ML estimates for real and hypothetical materials (not simulated directly)

ML-r2SCAN+U shifted to the HSE06 gap run on monoclinic Mg2LuWO6 (space group C2/m) finished: E_onset (direct absorption, α = 10/μm) = 3.69 eV
ML-r2SCAN+U+rVV10 shifted to the HSE06 gap run on monoclinic Li2Cs2Cl7 (space group C2/m) finished: E_onset (direct absorption, α = 10/μm) = 3.51 eV
ML-r2SCAN shifted to the HSE06 gap run on rhombohedral Gd6OsO12 (space group R-3) finished: E_onset (direct absorption, α = 10/μm) = 1.91 eV
ML-r2SCAN shifted to the HSE06 gap run on cubic La8Al3InRh4O24 (space group Fm-3m) finished: E_onset (direct absorption, α = 10/μm) = 4.01 eV
ML-r2SCAN+rVV10 shifted to the HSE06 gap run on orthorhombic C12H8Br2MnMg4 (space group Pnnm) finished: E_onset (direct absorption, α = 10/μm) = 4.75 eV
ML-r2SCAN+U shifted to the HSE06 gap run on orthorhombic Rb2VI2Cl4 (space group Pmmn) finished: E_onset (direct absorption, α = 10/μm) = 1.85 eV
ML-r2SCAN+rVV10 shifted to the HSE06 gap run on triclinic C9H11Zn2Mg15 (space group P-1) finished: E_onset (direct absorption, α = 10/μm) = 2.59 eV
ML-r2SCAN shifted to the HSE06 gap run on trigonal Pr2Bi4S9 (space group P-3c1) finished: E_onset (direct absorption, α = 10/μm) = 2.61 eV
ML-r2SCAN+rVV10 shifted to the HSE06 gap run on tetragonal Ba2ICl3 (space group P-4m2) finished: E_onset (direct absorption, α = 10/μm) = 6.32 eV
ML-r2SCAN shifted to the HSE06 gap run on cubic Ba3(AsO4)Cl (space group P213) finished: E_onset (direct absorption, α = 10/μm) = 5.29 eV
ML-r2SCAN shifted to the HSE06 gap run on Cu2TiSi2O8 (space group P4bm) finished: E_onset (direct absorption, α = 10/μm) = 4.59 eV
ML-r2SCAN shifted to the HSE06 gap run on monoclinic Bi2SiTe5 (space group C2/c) finished: E_onset (direct absorption, α = 10/μm) = 1.34 eV
ML-r2SCAN shifted to the HSE06 gap+SOC run on Ba4PdBi2Sb2 (space group C2/m) finished: E_onset (direct absorption, α = 10/μm) = 1.22 eV
ML-r2SCAN+rVV10 shifted to the HSE06 gap run on Ba2TiS4 (space group P21/m) finished: E_onset (direct absorption, α = 10/μm) = 3.71 eV
ML-r2SCAN+rVV10 shifted to the HSE06 gap run on triclinic TbIBr (space group P-1) finished: E_onset (direct absorption, α = 10/μm) = 1.53 eV
ML-r2SCAN+rVV10 shifted to the HSE06 gap run on La3SbS6 (space group Cmc21) finished: E_onset (direct absorption, α = 10/μm) = 2.51 eV
ML-r2SCAN shifted to the HSE06 gap run on tetragonal LiCrSb4O8 (space group P-4b2) finished: E_onset (direct absorption, α = 10/μm) = 4.07 eV
ML-r2SCAN shifted to the HSE06 gap run on orthorhombic Rb4KPu3S12 (space group Immm) finished: E_onset (direct absorption, α = 10/μm) = 1.57 eV
ML-r2SCAN+U shifted to the HSE06 gap run on triclinic BaMo(BO3)2 (space group P-1) finished: E_onset (direct absorption, α = 10/μm) = 4.18 eV
ML-r2SCAN+rVV10 shifted to the HSE06 gap run on rhombohedral Li2NiPt2O5F14 (space group R3) finished: E_onset (direct absorption, α = 10/μm) = 2.21 eV
ML-r2SCAN shifted to the HSE06 gap+SOC run on tetragonal LiIn5Se8 (space group P-42m) finished: E_onset (direct absorption, α = 10/μm) = 2.87 eV
ML-r2SCAN shifted to the HSE06 gap+SOC run on orthorhombic CoSbSe3 (space group Pnma) finished: E_onset (direct absorption, α = 10/μm) = 1.40 eV
ML-r2SCAN shifted to the HSE06 gap run on orthorhombic BaRa2Mn3H27 (space group C222) finished: E_onset (direct absorption, α = 10/μm) = 4.87 eV
ML-r2SCAN+rVV10 shifted to the HSE06 gap run on monoclinic Fr8Ac2Cl3O3F5 (space group Pm) finished: E_onset (direct absorption, α = 10/μm) = 5.32 eV
ML-r2SCAN shifted to the HSE06 gap run on orthorhombic Ag8GeS6 (space group Pna21) finished: E_onset (direct absorption, α = 10/μm) = 2.83 eV
ML-r2SCAN shifted to the HSE06 gap+SOC run on monoclinic Sr3(MgO3)2I2 (space group C2/c) finished: E_onset (direct absorption, α = 10/μm) = 5.19 eV
ML-r2SCAN shifted to the HSE06 gap run on tetragonal Li2UNpN4 (space group I-4m2) finished: E_onset (direct absorption, α = 10/μm) = 2.18 eV
ML-r2SCAN+rVV10 shifted to the HSE06 gap run on monoclinic C4H5FO2 (space group P21/c) finished: E_onset (direct absorption, α = 10/μm) = 5.45 eV
ML-r2SCAN+rVV10 shifted to the HSE06 gap run on tetragonal P28H32ClCuN8S4 (space group I-4) finished: E_onset (direct absorption, α = 10/μm) = 3.75 eV
ML-r2SCAN shifted to the HSE06 gap run on rhombohedral CdZn(CO3)2 (space group R-3) finished: E_onset (direct absorption, α = 10/μm) = 6.60 eV
ML-r2SCAN shifted to the HSE06 gap run on LiTiSCl3 (space group P2/m) finished: E_onset (direct absorption, α = 10/μm) = 2.33 eV
ML-r2SCAN shifted to the HSE06 gap run on trigonal LaAg2ScO4 (space group P-3m1) finished: E_onset (direct absorption, α = 10/μm) = 4.35 eV